Estimates, from a fitted model

# ML-estimated formation enthalpy per atom [eV/atom]; ML-estimated thermal conductivity [W/(m K)]; ML-estimated T_m [K]; ML-estimated Debye temperature [kelvin]; ML-estimated highest optical phonon frequency [cm^-1]
CaHf₂Se₅ = -1.68 1.61 1678 217 240
Bi₃Au₂I₃Cl₁₂ = -0.67 0.402 489 118 326
SrY₂HfO₆ = -3.78 2.62 2779 471 723
Ca₄N₀.₇₂Cl₀.₀₈ = -0.44 38.2 1037 264 348
CuSb₃ = 0.00 3.56 688 219 193
VInSi₄Ge₂ = -0.07 4.01 1066 402 452
RbCuSe3F15 = -1.92 0.92 460 198 701
Rh₂Se₆W = -0.50 4.20 1336 241 292
MgH₈SeO₈ = -1.26 1.30 536 400 3101
LuSBr = -2.24 3.11 1633 182 304
Eu₂Ru₁₇ = 0.00 23.8 2100 373 272
NaLiP₂H₂O₇ = -2.22 1.24 787 450 2124
Rb₃Li(MoO₄)₂ = -2.23 1.38 1069 233 936
Na₂LiClO₃ = -1.29 1.43 727 354 896
Y3Pt2O3F11 = -3.03 1.86 1245 324 758
TiSiNi₂ = -0.66 10.9 1796 373 313